CrB-type NiB(110)/orthorhombic Rb₂P₃(111) | ML-r²SCAN+rVV10 (remark: this method failed a lab check) | W_sep 1.27 J m⁻²